Surrogate-model predictions

ML-estimated r2SCAN gives the sulfur–vacancy pair moving on the tellurium sublattice in ZnTe (F-43m, no. 216) (zinc-blende, 2+ charge state) a migration barrier of 1.43 eV.
ML-estimated r2SCAN gives gold interstitial migration in Ge (Fd-3m, no. 227) (diamond-cubic, 1+ charge state) a migration barrier of 0.18 eV.
estimated r2SCAN gives rhenium interstitial migration in SnO₂ (P4₂/mnm, no. 136) (rutile, 3+ charge state) a migration barrier of 1.59 eV.
estimated HSE06 predicts that Be migration by the interstitial mechanism in CdTe (F-43m) (zinc-blende, charge +2) has a migration barrier of 0.72 eV.
surrogate HSE06 gives vanadium interstitial migration in Ga₂O₃ (C2/m, no. 12) (β-phase, 5+ charge state) a migration barrier of 1.14 eV.
ML-r2SCAN predicts that bromine interstitial migration in ZnSe (F-43m, no. 216) (zinc-blende, 1- charge state) has a migration barrier of 0.87 eV.
ML-predicted r2SCAN gives gallium interstitial migration in WSe₂ (P6₃/mmc, no. 194) (bulk 2H, 1+ charge state) a migration barrier of 1.39 eV.
ML-predicted HSE06 gives Ti migration by the vacancy mechanism in SiC (F-43m) (3C, on C's site, paired with a vacancy of C, charge -1) a migration barrier of 4.41 eV.